Estimates from a network trained on simulations for real and hypothetical materials:

Ca3IrY3 [Cmcm] / ML-r2SCAN / α_s (opaque sample) 41.8 %
monoclinic La2Mn3Zn2 [C2/m, no. 12] / ML-r2SCAN / α_s (opaque sample) 39.6 %
tetragonal Zr3Ti3GeN2 [P4/mmm, no. 123] / ML-r2SCAN / α_s (opaque sample) 44.6 %
tetragonal Ta5Pd4W [P4/mmm, no. 123] / ML-r2SCAN / α_s (opaque sample) 36.0 %
monoclinic Ni9Pt [P2/m, no. 10] / ML-r2SCAN / α_s (opaque sample) 26.8 %
orthorhombic MgRuPtGa [Pmmm, no. 47] / ML-r2SCAN / α_s (opaque sample) 43.8 %
tetragonal NbW6Mo [P4/mmm, no. 123] / ML-r2SCAN / α_s (opaque sample) 37.3 %
Ag4Te2SeS5 [Amm2] / ML-r2SCAN+rVV10 / α_s (opaque sample) 65.1 %
rhombohedral Ta2NbCr3C [R3m, no. 160] / ML-r2SCAN / α_s (opaque sample) 39.3 %
tetragonal Rh2PdInB [P4/mmm, no. 123] / ML-r2SCAN / α_s (opaque sample) 42.7 %
hexagonal Hf4ScMnCuP7 [P6_3/mmc, no. 194] / ML-r2SCAN / α_s (opaque sample) 48.9 %
tetragonal Zr2Nb4Zn9Pd9 [P4/mmm, no. 123] / ML-r2SCAN / α_s (opaque sample) 36.9 %
tetragonal Sr2Zn2Ag2HgIr [I4/m, no. 87] / ML-r2SCAN+rVV10 / α_s (opaque sample) 38.9 %
tetragonal NbZr4Pt4 [I4/mmm, no. 139] / ML-r2SCAN / α_s (opaque sample) 40.2 %
Y3Cu4Si4 [Immm] / ML-r2SCAN / α_s (opaque sample) 51.0 %
orthorhombic Ba4PdIn3 [Pmm2, no. 25] / ML-r2SCAN / α_s (opaque sample) 49.2 %